Estimates, from a fitted model

# ML-estimated electronic dielectric constant; ML-estimated energy of formation [eV/atom]; ML-estimated bulk modulus [GPa]
BHNI is 3.6 -0.67 15.5
Zr$_{0.96}$Ti$_{0.04}$O$_{2}$ is 4.9 -3.77 176
Zn$_{0.9}$Ca$_{0.1}$SiAs$_{2}$ is 10 -0.28 73
FeAl$_{2}$S$_{4}$ is 5.9 -1.15 59
MgMnS$_{3}$ is 6.5 -1.09 67
PdLiAsSe$_{4}$ is 9 -0.45 25.0
Gd$_{0.89}$Er$_{0.11}$VO$_{4}$ is 4.1 -3.16 125
Ag$_{3}$Al$_{3}$Ge$_{2}$Mn$_{2}$Se$_{12}$ is 6.5 -0.65 42.1
TbYbO$_{3}$ is 3.9 -3.82 155
Mn$_{0.7}$Ge$_{0.3}$Te$_{2}$ is 18 -0.32 32.9
Sr$_{2}$CO$_{4}$ (Pnma, no. 62) is 2.8 -2.79 70
Ge$_{0.25}$C$_{0.75}$ is 6.4 0.33 258
InTiO3 is 5.0 -2.58 102
Ba2In2Se2.5S2.5 is 5.4 -1.50 40.4
K$_{7}$Pt$_{3}$Cl$_{13}$ is 2.6 -1.62 14.4
Sr3Nd3Ga3SnO14 is 3.7 -2.99 130